Estimated by a model fitted to DFT

surrogate DFT-HSE06 gives Be on Hf's site next to interstitial O in HfO2 (Pca21) a binding energy for neutral defects (> 0 is attractive) of 1.97 eV.

estimated DFT-HSE06 predicts that the Ga-Ga pair (Ga_C–Ga_Si) in 4H-silicon carbide has a binding energy for Ga_C⁻ + Ga_Si⁻ -> (Ga_C-Ga_Si)²⁻ (> 0 is attractive) of -0.81 eV.